Compound, Space group, Case, Functional, Remark, Result
monoclinic As3 Ga5 Se3, Cm, native Se interstitial, ML-r2SCAN+rVV10 with HSE06 band edges, further charges may be stable, ε(+1/0) − E_v 0.3 eV
MgCd4Se5, I-4, -, ML-r2SCAN, -, B_0 51 GPa
platinum(111)/nickel disilicide (111) (fluorite structure), -, -, ML-r2SCAN+rVV10, this method failed a lab check, work of separation 4.0 J/m²
film of copper scandium oxide (11-20) on rubidium manganese fluoride (100), -, -, ML-r2SCAN+rVV10 with HSE06 band edges, -, E_v(film) - E_v(substrate) 1.5 eV